These calculated values have been blurred a little, so none is exact.

The table lists the approximate r2SCAN+rVV10 energy per unit area to separate the interface into unrelaxed slabs for single-layer TiS$_3$ in contact with Fe(110) (remark: the sheet didn't stay whole) as about 3.1 J m-2.
Entry for Mo$_3$Ni on a HfO$_2$ substrate (remark: a learned potential made the glass): approximate r2SCAN work per unit area to separate the interface without relaxation = about 3.10 J m-2.
For crystalline AuMo on a ZrO$_2$ substrate, with 4.5 interfacial O atoms per nm² (remark: a learned potential made the glass), the work per unit area to separate the interface without relaxation expected from approximate r2SCAN is about 2.55 J m-2.
For FePd on a ZrO$_2$ substrate (remark: a learned potential made the glass), the approximate r2SCAN work per unit area to separate the interface without relaxation is about 0.9 J m-2.
The entry for Ru$_3$Ag on a ZrO$_2$ substrate (remark: a learned potential made the glass) records the approximate r2SCAN work per unit area to separate the interface without relaxation as about 0.75 J m-2.
For single-layer phosphorene in contact with TaS$_2$, we find the approximate r2SCAN+rVV10 energy per unit area to separate the interface into unrelaxed slabs to be about 0.43 J m-2.
Estimated work per unit area to separate the interface without relaxation for crystalline Ti$_3$MoN$_4$ on a ZrO$_2$ substrate, with 4.5 interfacial O atoms per nm² (remark: a learned potential made the glass) (approximate r2SCAN): 5.08 J m-2.
For crystalline HfC on a ZrO$_2$ substrate, with 4.5 interfacial O atoms per nm² (remark: a learned potential made the glass), the approximate r2SCAN work per unit area to separate the interface without relaxation is about 5.32 J m-2.
In this work, the work per unit area to separate the interface without relaxation for crystalline WN on an Al$_2$O$_3$ substrate (remark: a learned potential made the glass) at the approximate r2SCAN level is about 1.93 J m-2.
Density functional theory with approximate r2SCAN+rVV10 puts the energy per unit area to separate the interface into unrelaxed slabs for single-layer GaS in contact with Cu$_3$Au(111) at 0.70 J m-2.
The work per unit area to separate the interface without relaxation for Mo$_3$Co on a SiO$_2$ substrate (remark: a learned potential made the glass), according to approximate r2SCAN, is about 1.5 J m-2.
In the case of crystalline W$_3$HfC$_4$ on a HfO$_2$ substrate, with 7 interfacial O atoms per nm² (remark: a learned potential made the glass), the work per unit area to separate the interface without relaxation from approximate r2SCAN is 2.86 J m-2.
The value we adopt for the approximate r2SCAN work per unit area to separate the interface without relaxation of crystalline W$_3$Zr on a HfO$_2$ substrate, with 4.5 interfacial O atoms per nm² (remark: a learned potential made the glass) is about 3.93 J m-2.
